Machine-learning estimates, not calculations

Task: estimate the surrogate r2SCAN+rVV10 result for Pnnm Pd2B(010) on I-4 Ni3P(100).
Answer: work of separation 3.1 J/m²

Task: estimate the surrogate r2SCAN+rVV10 result for P-3m1 HfS2(0001) on Fddd Sc2S3(001).
Answer: work of separation 0.4 J/m²

Q: What does surrogate r2SCAN+rVV10 give for Ti(0001) on Hf-terminated HfB<sub>2</sub>(0001) (remark: this method has passed no lab check, and failed one on pairs that react)?
A: The work of separation is 4.5 J/m².

Q: What does surrogate r2SCAN+rVV10 give for Fm-3m MgO(100) on F-43m InAs(100)?
A: The work of separation is 0.6 J/m².

Task: estimate the surrogate r2SCAN+rVV10 result for Sc<sub>2</sub>O<sub>2</sub>S(0001) (P6<sub>3</sub>/mmc) on a CaCrO<sub>4</sub>(110) (I4<sub>1</sub>/amd) substrate.
Answer: work of separation 0.8 J/m²

Task: estimate the surrogate r2SCAN+rVV10 result for Hf<sub>3</sub>Si<sub>2</sub>(100) (P4/mbm) on a ScTaO<sub>4</sub>(010) (P2/c) substrate (remark: this method failed a lab check: work of separation).
Answer: work of separation 2 J/m²

Q: What does surrogate r2SCAN+rVV10 give for CoPt(100) (P4/mmm) on a PdGe(111) (Pnma) substrate?
A: The work of separation is 3.5 J/m².

Task: estimate the surrogate r2SCAN+rVV10 result for I4/m Ga2Te5(100) on Cmc21 Cs2Se3(110).
Answer: work of separation 0.5 J/m²

Q: What does surrogate r2SCAN+rVV10 give for Pnma TiB(001) on P63/mmc Lu(0001)?
A: The work of separation is 4.1 J/m².

Q: What does surrogate r2SCAN+rVV10 give for BaTiF<sub>6</sub>(01-12) (R-3m) on a Cs<sub>2</sub>PbCl<sub>6</sub>(100) (Fm-3m) substrate?
A: The work of separation is 0.2 J/m².

Q: What does surrogate r2SCAN+rVV10 give for Mo<sub>2</sub>N(100) (I4<sub>1</sub>/amd) on a RbAu(100) (Pm-3m) substrate (remark: this method failed a lab check: work of separation)?
A: The work of separation is 1.3 J/m².

Q: What does surrogate r2SCAN+rVV10 give for Bi(0001) (R-3m) on a Cs<sub>2</sub>HgO<sub>2</sub>(101) (I4/mmm) substrate (remark: this method failed a lab check: work of separation)?
A: The work of separation is 0.2 J/m².

Q: What does surrogate r2SCAN+rVV10 give for NiGe(101) (Pnma) on a Tc(10-10) (P6<sub>3</sub>/mmc) substrate?
A: The work of separation is 3.9 J/m².

Q: What does surrogate r2SCAN+rVV10 give for Os(0001) (P6<sub>3</sub>/mmc) on a HfIr<sub>3</sub>(110) (Pm-3m) substrate?
A: The work of separation is 5.3 J/m².

Q: What does surrogate r2SCAN+rVV10 give for ScAs(100) (Fm-3m) on a Mg(0001) (P6<sub>3</sub>/mmc) substrate?
A: The work of separation is 1.1 J/m².

Task: estimate the surrogate r2SCAN+rVV10 result for Ti<sub>6</sub>Ge<sub>5</sub>(010) (Ibam) on a Si(110) (Fd-3m) substrate (remark: this method failed a lab check: work of separation).
Answer: work of separation 2.4 J/m²

Q: What does surrogate r2SCAN+rVV10 give for Nb<sub>3</sub>Pt(100) (Pm-3n) on a LaN(100) (Fm-3m) substrate (remark: this method failed a lab check: work of separation)?
A: The work of separation is 2.5 J/m².

Q: What does surrogate r2SCAN+rVV10 give for P4/mbm KAlF4(001) on P-3m1 MgI2(0001)?
A: The work of separation is 0.1 J/m².

Q: What does surrogate r2SCAN+rVV10 give for I4/mmm WSi2(101) on P63/mmc Sc2O2S(0001) (remark: this method failed a lab check: work of separation)?
A: The work of separation is 0.9 J/m².

Q: What does surrogate r2SCAN+rVV10 give for Pm-3m HfIr3(100) on Cmcm LaRh(010)?
A: The work of separation is 4.1 J/m².

Q: What does surrogate r2SCAN+rVV10 give for TiRu(111) (Pm-3m) on an Ag<sub>3</sub>AsS<sub>4</sub>(010) (Pmn2<sub>1</sub>) substrate (remark: this method failed a lab check: work of separation)?
A: The work of separation is 3 J/m².

Q: What does surrogate r2SCAN+rVV10 give for Ce(111) on KCl(001) (remark: this method failed a lab check: a work of adhesion's change between two substrates)?
A: The work of separation is 0.5 J/m².

Task: estimate the surrogate r2SCAN+rVV10 result for P63/mmc Ti3AlC2(0001) on Cmcm KCuO2(110) (remark: this method failed a lab check: work of separation).
Answer: work of separation 6.5 J/m²

Task: estimate the surrogate r2SCAN+rVV10 result for CaTi<sub>2</sub>O<sub>4</sub>(001) (Cmcm) on a NbN(100) (Fm-3m) substrate.
Answer: work of separation 1.7 J/m²